compound & functional & remark & ideal work of separation with unrelaxed surfaces [J m⁻²] \\
\hline
amorphous HfO$_2$ with a crystalline W$_3$TaN$_4$ overlayer, with 7 interfacial O atoms per nm² & ML-r2SCAN & a learned potential made the glass & 4.09 \\
amorphous HfO$_2$ with a crystalline V$_3$Zr overlayer & ML-r2SCAN & a learned potential made the glass & 3.92 \\
amorphous ZrO$_2$ with a Sc$_3$Pt overlayer & ML-r2SCAN & a learned potential made the glass & 4.42 \\
amorphous HfO$_2$ with a crystalline CuTa overlayer & ML-r2SCAN & a learned potential made the glass & 3.20 \\